All results below come from a machine-learned surrogate that estimates what the named method would give; none is a calculation or measurement. Some random noise has been added.

With ML-predicted r²SCAN, the segregation energy (negative when the best interface site is more stable than a site inside the semiconductor) for interstitial Pd at the interface that Si(001) forms with Pd3B (relaxed from COD 1511295) (remark: an idealized interface) is -2.0 eV.
What does ML-predicted r2SCAN+rVV10 give for the relaxed separation energy per unit area of Au(001) on Al-terminated 211 MAX-structured Nb2AlC(0001) with 4.0e14 S atoms per square centimetre where the two meet (remark: this method has passed no lab check, and failed one on pairs that react)? 2.00 J/m².
Property: binding energy (positive if they attract) (between neutral defects); system: a Mo–Si defect pair (Mo_{i}–Si_{O}) in rutile germanium dioxide (P42/mnm); ML-predicted HSE value: 2.6 eV.
ML-predicted r2SCAN+rVV10 | the Re(0001)/Pb-terminated tetragonal perovskite-structured PbTiO3(100) stack with an amount of Mn equivalent to 0.25 ML between the layers (remark: this method failed a lab check: a work of adhesion's change between two substrates) | interfacial work of separation (both surfaces relaxed, impurity retained by the one that binds it more strongly) | 2.0 J/m²
The ML-predicted HSE result for the binding energy (positive if they attract) (between neutral defects) of a defect pair of interstitial tungsten and germanium-site lithium in zinc blende Si$_{0.5}$Ge$_{0.5}$ (F-43m, cubic, alloy with ordered site occupancy) is about 1.9 eV.
Based on ML-predicted r²SCAN, the bulk-to-interface segregation energy for the Co interstitial at the interface that SiGe(110) forms with Hf5Si3 (Mn5Si3 type) (remark: an idealized interface) is estimated at -2.3 eV.
Applied to an overlayer of Zn(0001) on CrB-structured TaB(111) with 4.9 H atoms per square nanometre at the buried interface (remark: not checked against measurements), ML-predicted r²SCAN gives the work of separation (relaxed, with the impurity staying on whichever surface gives the lower energy) as 1.58 J/m².
ML-predicted r²SCAN predicts the segregation energy (final minus initial energy as the dopant leaves the semiconductor interior for the best interface site) for RhSn2 (relaxed from COD 1523795) on Si(111) with an extra vanadium atom between lattice sites at the interface (remark: an idealized interface) to be -1.35 eV.
ML-predicted r2SCAN+rVV10 predicts the work of adhesion (energy per area to part the interface into relaxed surfaces, leaving the impurity where the energy is lower) for Ce(111) in contact with TiSi2(111) (C54 type) across an interface containing N at 3/4 monolayer coverage (remark: this method has passed no lab check, and failed one on pairs that react) to be 1.6 J/m².
For Re(0001) deposited over 1.1e15 atoms/cm² of S on zircon-structured YVO4(100) (remark: not checked against measurements), the interfacial work of separation expected from ML-predicted r²SCAN is 0.1 J/m².
Using ML-predicted r2SCAN+rVV10, we find that the relaxed work of separation (cost per unit area of detaching the film, with the impurity on the more favourable face) for a film of Ni(111) on Si3N4(0001) (α-silicon nitride type) with Cl impurities at 5.8e14 cm⁻² at the interface (remark: this method failed its lab check) is 0.19 J/m².
ML-predicted HSE incremental binding energy (separate cluster and interstitial minus the combined complex, all neutral) for Cl at an interstitial site bound to a cluster of one C substituted next to a vacancy in Ge: about 3.20 eV.
For reference, the ML-predicted r²SCAN segregation energy (best interface site versus semiconductor bulk, negative values favour pile-up) for substitutional Sn in the interfacial region of Ti3Ir/Si(110) (remark: an idealized interface) is -0.6 eV.
According to ML-predicted r²SCAN, the energy of segregation (dopant at the optimal interface site minus dopant in the semiconductor) for the Ta_i defect at an interface site in the Mo (bcc)/Si(110) stack (remark: an idealized interface) equals about -2.85 eV.
ML-predicted r²SCAN puts the energy of segregation (dopant at the optimal interface site minus dopant in the semiconductor) for the Co interstitial at the boundary between Si(001) and a film of BaSi6 (remark: an idealized interface) at -0.9 eV.
According to ML-predicted HSE, the pair binding energy for neutral pair from neutral constituents (positive if bound) for the $\mathrm{Hf_{i}}$-$\mathrm{Mo_{i}}$ associate in silicon equals 0.9 eV.
